According to ML-DFT-r2SCAN, Ga2AlB3 (P-1) has a Drude plasma energy ħΩ_p of 6.51 eV.

At the ML-DFT-r2SCAN level, HfMn11Ge9 (P4/mmm) shows a Drude plasma energy ħΩ_p of 2.12 eV.